FeF2O2 (P2_1/m) by ML-HSE06 → ion-clamped dielectric constant 2.63
Ca5As2O2 (Ima2) by ML-r2SCANh → ion-clamped dielectric constant 5.68
GdFO (P4/nmm) by ML-r2SCAN → ion-clamped dielectric constant 3.47
W3La2O12 (Cmce) by ML-r2SCAN → ion-clamped dielectric constant 3.09
Be5Se7 (P2_1/m) by ML-r2SCAN → ion-clamped dielectric constant (r²SCAN) 6.38
ordered CdSe0.5S0.5 (P-4m2) by ML-r2SCAN → ion-clamped dielectric constant (r²SCAN) 6.03
V2ZrMgO6 (P1) by ML-r2SCAN → ion-clamped dielectric constant 5.30
KNaAl2Te4 (P4/mcc) by ML-HSE06 → ion-clamped dielectric constant 5.83
Sr2CdO3 (Pnma) by ML-r2SCAN and r2SCAN+rVV10 → ion-clamped dielectric constant 3.99
Zr12Na2Rb4O27 (P2_1/m) by ML-r2SCAN → ion-clamped dielectric constant 3.50
TiSmO2N (P2_1) by ML-HSE06 → ion-clamped dielectric constant 6.50
VTiCa2O6 (P4_2/mmc) by ML-HSE06 → ion-clamped dielectric constant 5.25
MgK6Br8 (Fm-3m) by ML-HSE06 → ion-clamped dielectric constant 2.43
NbSbF10 (P-1) by ML-r2SCAN and r2SCAN+rVV10 → ion-clamped dielectric constant 2.19
AlLaCaGeO6 (R3) by ML-HSE06 → ion-clamped dielectric constant 3.93
Li2B3C2N (Cmcm) by ML-HSE06, on the structure from r2SCAN → ε_∞ (HSE06) 6.43